Neural-network predictions for real and hypothetical materials:

At the ML-HSE06 with spin–orbit coupling level, the junction between In0.3125Al0.3125Ga0.375N and AlGaN (Al fraction 0.5625) on ZnO(10−10) (remark: this method failed a lab check) shows a hole barrier from the first layer into the second of 0.27 eV.

According to ML-HSE06 with spin–orbit coupling, the junction between magnesium oxide and AlGaN (Al fraction 0.6875) on ZnO(10−10) (remark: this method failed a lab check) has a hole barrier from the first layer into the second of -0.41 eV.